# Machine-learning estimates for known or invented materials (not first-principles results)

crystal & space group & case & functional & remark & result \\
\hline
In0.1875Al0.8125As0.875Sb0.125/GaSb0.9375As0.0625 grown on InP(110) & - & - & ML-HSE06 + spin-orbit coupling & this method failed a lab check & VBO (first layer relative to the second layer) -1.08 eV \\
niobium dioxyfluoride & Cc, No. 9 & - & ML-r2SCAN & - & electron effective mass m* 0.77 m₀ \\
non-crystalline ZrPO (atomic ratio Zr:P:O = 31:56:13, 2.281 g/cm3) & - & - & ML-r2SCAN+rVV10 & a learned potential made the glass & per-atom formation energy -1.30 eV/atom \\
chromium arsenate (010) surface & Pnna, No. 52 & - & ML-r2SCAN & - & surface energy γ 0.83 J m-2 \\
HoCoSi2 (110) surface & Cmcm, No. 63 & - & ML-r2SCAN & - & vacuum work function 3.38 eV \\
h-BN monolayer supported on Bi(01-12) & - & - & ML-r2SCAN+rVV10 & - & unrelaxed work of separation W_sep 0.27 J m-2 \\
potassium tetrafluoroaurate & I4/mcm, No. 140 & - & ML-HSE06 & - & predicted band-gap energy 4.65 eV \\
amorphous Al63Zr19Mo18 oxide & - & - & ML-r2SCAN & a learned potential made the glass & static dielectric constant ε0 12.7 \\
ordered La2In0.5Al0.5 & C2/m, No. 12 & (La_In + In_La) defect complex, charge: 0 & ML-r2SCAN & - & antisite pair formation energy (nearby sites) 0.89 eV \\
schafarzikite-type CoSb2O4 & - & point defect Co_i, in the growth that favours it most & ML-r2SCAN with HSE06 band edges & further charges may be stable & formation energy (EF = Eg/2) 1.93 eV \\
Mg3Zn5Pt6SeS13 & C2 & N on Se's site & ML-r2SCAN with HSE06 band edges & further charges may be stable & trap level Et − Ev (0/-) 0.51 eV \\
Ba3CuAl3Sn2 & P-62m & - & ML-r2SCAN & - & G-modulus 22.5 GPa \\